# Machine-learning estimates for known or invented materials (not simulated directly)

With ML-r²SCAN, we obtain for the PbSc/a-ZrO₂ interface (remark: a learned potential made the glass) a work per unit area to separate the interface without relaxation of 2.61 J m-2.